Neural-network predictions for possibly hypothetical materials (not first-principles results)

compound  space group  method  m_e* [m₀]
monoclinic RbLiZrS3  P21/m, no. 11  ML-r²SCAN+rVV10  1.01
rhombohedral Cd3In2S6  R3, no. 146  ML-r²SCAN+rVV10  0.212